Surrogate-model predictions

{"formula": "P63/mmc Tc(0001) on Pnma Ca2Si(100)", "xc": "ML-r2SCAN+rVV10", "remark": "this method failed a lab check: work of separation", "ideal work of separation [J m⁻²]": 2.06}
{"formula": "P41212 Ti5Si4(001) on P42/mnm CoF2(110)", "xc": "ML-r2SCAN+rVV10", "remark": "this method failed a lab check: work of separation", "ideal work of separation [J m⁻²]": 1.98}
{"formula": "P63/mmc YCuO2(11-22) on Fm-3m MgO(100)", "xc": "ML-r2SCAN+rVV10", "ideal work of separation [J m⁻²]": 1.06}
{"formula": "orthorhombic Pd₂B(010) on a cubic SrTiO₃(110) substrate", "xc": "ML-r2SCAN+rVV10", "remark": "this method failed a lab check: work of separation", "ideal work of separation [J m⁻²]": 1.06}
{"formula": "hexagonal PtSn(10-11) on a hexagonal WN(10-10) substrate", "xc": "ML-r2SCAN+rVV10", "ideal work of separation [J m⁻²]": 1.43}
{"formula": "tetragonal AlGaAs₂(001) [zincblende (100)] on an orthorhombic SrHfO₃(101) substrate", "xc": "ML-r2SCAN+rVV10", "ideal work of separation [J m⁻²]": 1.2}
{"formula": "Pnma BiCuS2(001) on P4/nmm SmSF(001)", "xc": "ML-r2SCAN+rVV10", "ideal work of separation [J m⁻²]": 0.44}
{"formula": "rhombohedral PdCoO₂(0001) on a monoclinic TiO(001) substrate", "xc": "ML-r2SCAN+rVV10", "ideal work of separation [J m⁻²]": 4.53}
{"formula": "cubic ZrMo₂(110) on an orthorhombic Ag₂BaSnSe₄(001) substrate", "xc": "ML-r2SCAN+rVV10", "remark": "this method failed a lab check: work of separation", "ideal work of separation [J m⁻²]": 2.64}
{"formula": "rhombohedral B₆O(01-12) on a cubic BN(100) substrate", "xc": "ML-r2SCAN+rVV10", "ideal work of separation [J m⁻²]": 4.1}
{"formula": "cubic ScRh₃(110) on a cubic Pr₂O₃(110) substrate", "xc": "ML-r2SCAN+rVV10", "remark": "this method failed a lab check: work of separation", "ideal work of separation [J m⁻²]": 2.2}
{"formula": "Cmmm BiTi8O7(010) on P21/c Ca3WO6(10-1)", "xc": "ML-r2SCAN+rVV10", "remark": "this method failed a lab check: work of separation", "ideal work of separation [J m⁻²]": 1.79}
{"formula": "R-3m SrZrN2(10-14) on P4/mbm KAlF4(001)", "xc": "ML-r2SCAN+rVV10", "ideal work of separation [J m⁻²]": 0.44}
{"formula": "Im-3m Fe(110) on P3121 GeO2(01-11)", "xc": "ML-r2SCAN+rVV10", "remark": "this method failed a lab check: work of separation", "ideal work of separation [J m⁻²]": 2.32}
{"formula": "cubic K(110) on an orthorhombic NaMgF₃(001) substrate", "xc": "ML-r2SCAN+rVV10", "remark": "this method failed a lab check: work of separation", "ideal work of separation [J m⁻²]": 0.34}
{"formula": "cubic CuAu₃(110) on a hexagonal VP(10-10) substrate", "xc": "ML-r2SCAN+rVV10", "ideal work of separation [J m⁻²]": 2.13}
{"formula": "cubic NdMg₂(110) on a HfO₂(110) (Pca2₁) substrate", "xc": "ML-r2SCAN+rVV10", "remark": "this method failed a lab check: work of separation", "ideal work of separation [J m⁻²]": 1.98}
{"formula": "cubic LaRu₂(100) on a TiO₂(112) (I4₁/amd) substrate", "xc": "ML-r2SCAN+rVV10", "remark": "this method failed a lab check: work of separation", "ideal work of separation [J m⁻²]": 2.03}
{"formula": "cubic Ag(111) on an orthorhombic Y₃Ge₅(001) substrate", "xc": "ML-r2SCAN+rVV10", "ideal work of separation [J m⁻²]": 1.61}
{"formula": "Fm-3m CsH(100) on R-3m SrNiF6(11-20)", "xc": "ML-r2SCAN+rVV10", "ideal work of separation [J m⁻²]": 1.12}
{"formula": "hexagonal Ni₃N(11-21) on a cubic CaF₂(111) substrate", "xc": "ML-r2SCAN+rVV10", "remark": "this method failed a lab check: work of separation", "ideal work of separation [J m⁻²]": 0.54}
{"formula": "hexagonal Tm(0001) on an orthorhombic YSi(010) substrate", "xc": "ML-r2SCAN+rVV10", "ideal work of separation [J m⁻²]": 1.97}
{"formula": "P4/mmm PdHg(101) on Fm-3m SnTe(110)", "xc": "ML-r2SCAN+rVV10", "remark": "this method failed a lab check: work of separation", "ideal work of separation [J m⁻²]": 1.01}
{"formula": "tetragonal Ti₂N(110) on a cubic TiC(100) substrate", "xc": "ML-r2SCAN+rVV10", "ideal work of separation [J m⁻²]": 3.67}